compound & theory & remark & density [g/cm³] \\
\hline
amorphous Fe$_{67}$Si$_{13}$B$_{12}$Ta$_{8}$ alloy & ML-r2SCAN & a learned potential made the glass & 8.18 \\